## Cu6Fe4Mn15Rh5 [P-3m1]
ML-r2SCAN results
G-modulus: 61 GPa

## Al15S4V [P4/mmm]
ML-r2SCAN results
estimated bandgap energy: 0.0 eV

## CrV(PO4)2F2 [P-1]
ML-r2SCAN+U and HSE06 results
static ε_r: 16

## ClGeO3Y [C2/m]
ML-r2SCAN results
hole effective mass: 5 m_e

## Lu3Ru7Co2 [R-3m], (10-11) surface
ML-r2SCAN results
surface energy: 2.2 J/m2

## Ti4VGa5 [P4/mmm]
ML-r2SCAN results
estimated bandgap energy: 0.0 eV

## La2Sn5–N-terminated diamond(001) interface
ML-r2SCAN results
interface energy per unit area: 2.5 J/m2

## carbon in ruthenium at 700 K
ML-r2SCAN results
Gibbs free energy of grain boundary segregation: -1.1 eV

## ClINi [P6_3mc]
ML-r2SCAN+U+rVV10 results
hole effective mass: 1.5 m_e

## Ti6Mn5Si [Immm]
ML-r2SCAN results
bulk modulus: 103 GPa

## Cu4GaPt5(001) surface [P4/mmm]
ML-r2SCAN results
surface energy: 1.8 J/m2

## As3Ga4Mg4SbTe4(110) surface [P222_1]
ML-r2SCAN+rVV10 results
surface energy: 0.6 J/m2

## Se2Si(0001) surface [P31m], from the bulk band edges
ML-r2SCAN results
ionisation energy: 5.8 eV

## Ta [P6_3/mmc], dilute Cu solute
ML-r2SCAN results
heat of solution ΔH_sol from the pure element: 0.6 eV

## Mn5PV2 [I4/mcm], V and Mn on each other's sites, charge: 0
ML-r2SCAN results
swap energy ΔE_swap for two nearby atoms: 0.1 eV

## B55H39N6 glass (mass density 1.968 g cm⁻³)
ML-r2SCAN+rVV10 results
remark: a learned potential made the glass
energy of formation: 0.0 eV/atom